| Formula | Space group | Case | Functional | Remark | Result |
|---|---|---|---|---|---|
| LaMgCu intermetallic | C2/m | - | ML-r2SCAN | - | interband ε2 (2 eV) 16.0 |
| zirconium magnesium gallium oxide ZrMgGa<sub>2</sub>O<sub>6</sub> | C2/c | - | ML-r2SCAN | - | predicted band gap with spin-orbit coupling 3.89 eV |
| barium gallium oxide BaGa<sub>2</sub>O<sub>4</sub> | Ama2 | (010) surface plane, from the bulk band edges | ML-r2SCAN | - | electron affinity 2.69 eV |
| Ga<sub>7</sub>Cu<sub>7</sub>Pt<sub>2</sub> intermetallic | I-4 | - | ML-r2SCAN | - | Poisson ratio 0.342 |
| cubic GaSb(110) covered by cubic Sc<sub>3</sub>InN(110) | - | - | ML-r²SCAN+rVV10 | - | shortest distance across 2.72 Å |
| Ag(111) on YSi(111) (CrB structure) | - | - | ML-r²SCAN+rVV10 | - | spacing 2.20 Å |
| cesium sodium tantalum selenide CsNa<sub>2</sub>TaSe<sub>4</sub> | I-42m | - | ML-r²SCAN+rVV10 shifted to the HSE06 gap | - | onset of direct absorption at 1 per μm 3.08 eV |
| Sr<sub>7</sub>Ag<sub>2</sub>Cu<sub>2</sub> intermetallic | Imm2 | - | ML-r2SCAN | - | predicted band gap with spin-orbit coupling 0.01 eV |
| Ag3 In3 Na1 Se8 Y1 | R-3 | - | ML-r2SCAN | - | Young's modulus 57 GPa |
| TiMgCuSn | Pmm2 | - | ML-r2SCAN | - | mean interband ε2 from 800 to 2500 nm 26.0 |
| Gd<sub>2</sub>InPtRh<sub>2</sub> intermetallic | Cm | - | ML-r2SCAN | - | cohesive energy 5.42 eV/atom |
| ZrGa2 on ZnO(000-1) | - | - | ML-r²SCAN with HSE06 band edges | this method failed a lab check | hole barrier 2.48 eV |
| Mg<sub>6</sub>Cu<sub>7</sub> intermetallic | P4mm | - | ML-r2SCAN | - | hydrostatic bulk modulus 76 GPa |
| Ba1 O8 S2 Zn1 | P-3 | - | ML-HSE06 | - | electronic polarisability 13.6 Å³ per formula unit |
| ZnSe–In<sub>0.3125</sub>Al<sub>0.6875</sub>As<sub>0.0625</sub>P<sub>0.9375</sub> heterointerface (substrate: GaP(001)) | - | - | ML-HSE06 + spin-orbit coupling | - | predicted second layer's gap 1.86 eV |
| In6 Ni19 Pt2 Sc3 Ta2 | Pnma | - | ML-r2SCAN | - | interband ε2 (1 eV) 48.8 |